Machine-learning estimates for real and hypothetical materials (not first-principles results):

When Sb on Ge's site in Ba5Ge2N6 [C2/c] is calculated with an ML model of the study of a defect (r2SCAN, against HSE06's band edges) (remark: further charges may be stable), the defect formation energy (DFE) with E_F at the center of the band gap, under defect-favoring growth conditions is 1.83 eV. When P on Se's site in Zr2N2Se [P63/mmc] (in the growth that favours it most) is calculated with ML-r2SCAN with HSE06 band edges (remark: further charges may be stable), the defect formation energy E^f for a mid-gap Fermi level is 0.56 eV.